Surrogate-model predictions

Formula & Method & Remark & Work of separation (WoS) [J/m^2] \\
\hline
tetragonal K$_{2}$MgH$_{4}$ (001) covered by cubic ScAs (100) & estimated r2SCAN+rVV10 & this method failed a lab check: work of separation & 0.61 \\
P6/mmm SrPd5(0001) on P42/mnm ZnSb2O6(101) & estimated r2SCAN+rVV10 & this method failed a lab check: work of separation & 1.74 \\
Im-3m Mo(110) on I4mm BaSrTi2O6(110) [perovskite (100)] & estimated r2SCAN+rVV10 & this method failed a lab check: work of separation & 2.21 \\
Pm-3m TaIr3(100) on R-3m Bi4Se3(0001) & estimated r2SCAN+rVV10 & - & 2.51 \\
orthorhombic SrHfO$_{3}$ (001) covered by cubic LaMg (100) & estimated r2SCAN+rVV10 & this method failed a lab check: work of separation & 1.39 \\
trigonal La$_{2}$O$_{2}$Se (0001) covered by cubic Mg$_{2}$Ge (111) & estimated r2SCAN+rVV10 & - & 0.88 \\
tetragonal Ba$_{2}$ZrO$_{4}$ (001) covered by cubic Nb$_{3}$Sn (100) & estimated r2SCAN+rVV10 & this method failed a lab check: work of separation & 1.4 \\
pyrochlore Bi$_{2}$Ru$_{2}$O$_{7}$ (100) covered by δ-Ni$_{2}$Si (100) & estimated r2SCAN+rVV10 & - & 2.24 \\